In place of calculations or measurements, all entries below give a machine-learned model's estimate of what the named method would yield. Some random noise has been added.

Question: For the Sn(100)/Ti-ended 211 MAX-type Ti2GaC(0001) interface with 1.3e15 atoms/cm² of S (remark: this method has passed no lab check, and failed one on pairs that react), what is the film-substrate work of separation (including relaxation, with the impurity remaining on the surface where it is more stable) in ML-estimated r2SCAN+rVV10? Answer: 0.4 J/m².
For the interstitial binding energy (relative to the existing neutral cluster and a distant neutral interstitial, positive if bound) for the complex formed when a single N interstitial joins a complex of one vacancy and four Al on adjoining lattice sites in Ge (Fd-3m), the ML-estimated HSE06 value is 6.0 eV.
In ML-estimated r2SCAN, the relaxed work of adhesion associated with Rh(001) on LiNbO3(11-20) (lithium niobate structure) with a sheet density of 1.1e15 Cr atoms per cm² where the two meet (remark: not checked against measurements) is about 2.1 J/m².
In the ML-estimated r2SCAN+rVV10 description of an overlayer of Pb(111) on Hf-ended aluminium diboride-type HfB2(0001) with an amount of B equivalent to 1.29 ML at the buried interface (remark: this method has passed no lab check, and failed one on pairs that react), the relaxed work of separation (cost per unit area of detaching the film, with the impurity on the more favourable face) is 2.1 J/m2.
The predicted interfacial work of separation for rhombohedral perovskite-type LaAlO3(11-20) coated with W(110), with 8.7 atoms/nm² of N at the boundary (remark: this method failed a lab check: a work of adhesion's change between two substrates), using ML-estimated r2SCAN+rVV10, is 1.6 J/m².
For reference, the ML-estimated HSE06 complex binding energy (sum of the two neutral formation energies minus that of the neutral pair) for B on the Si sublattice immediately neighbouring vanadium at a site normally held by Hf in hafnon, HfSiO4 is 5.5 eV.
According to ML-estimated r2SCAN+rVV10, the relaxed adhesion energy (work per area to split the interface, minimized over which surface keeps the impurity) for Au(111)/B-ended aluminium diboride-type NbB2(0001) with Ti impurities at 1.2e15 cm⁻² between film and substrate (remark: this method has passed no lab check, and failed one on pairs that react) equals about 4.4 J/m2.
For the Mo(110)/FeSi-type CoSi(110) boundary decorated with 11.1 Mn atoms per square nanometre (remark: this method has passed no lab check, and failed one on pairs that react), the work of separation (relaxed separated slabs minus the joined interface, per unit area, with the impurity on its preferred side) at the ML-estimated r2SCAN+rVV10 level of theory is 5.01 J/m2.
For an interface between Sr and Si(111) containing Ge on the Si sublattice (remark: an idealized interface), the segregation energy at the ML-estimated r2SCAN level of theory is -0.3 eV.
Evaluating the defect binding energy (pair and separate parts all uncharged, positive means bound) for an extra Cl atom between lattice sites with the Ta_i defect as its nearest neighbour in bulk 2H-WSe2 with ML-estimated HSE06 gives 1.8 eV.
Next is Mn at an interstitial site and interstitial Ag on neighbouring sites in zinc-blende GaP (remark: all defects neutral), where ML-estimated HSE06 puts the defect-defect binding energy at 0.0 eV.
We report the ML-estimated r2SCAN segregation energy (minimum dopant energy over interface sites minus its energy within the semiconductor) for In on Si(110) with one Sc atom in an interstitial position at the interface (remark: an idealized interface) as -2.53 eV.
For the 1NN complex of substitutional P on the Ge site with the Re-on-Si substitution in SiGe (remark: all defects neutral), the pair binding energy at the ML-estimated HSE06 level of theory is 2.20 eV.
Result for substitutional Bi located at the Si(001)/TiCu boundary (remark: an idealized interface), ML-estimated r2SCAN level, segregation energy (energy change on moving the dopant from inside the semiconductor to its most stable interface site): -0.41 eV.
In ML-estimated r2SCAN, the segregation energy (dopant energy at the best interface site minus that inside the semiconductor) associated with an extra S atom between lattice sites in the interfacial region of ZrSi2 (C49)/Ge(110) (remark: an idealized interface) is about -3.6 eV.
